Machine-learning estimates, not calculations

Within ML-estimated r2SCAN+rVV10, Ga2Se3(010) [Cc] covered by ScPd3(110) [Pm-3m] (remark: this method failed a lab check: work of separation) is found to have a separation work of 2.05 J/m².

YCrO3(001) [Pnma] covered by ZrRh3(110) [Pm-3m] was studied in ML-estimated r2SCAN+rVV10 (remark: this method failed a lab check: work of separation), where its separation work equals 2.64 J/m².